La6Sc8P3SeS14 in I4/mmm
functional: ML-r2SCAN
root mean square (RMS) electron velocity on the Fermi surface: 4.99 ×10⁵ m/s

BaLiPtPd2 in P21/m, monoclinic
functional: ML-r2SCAN
interband imaginary permittivity ε″ at 1.5 eV: 17.6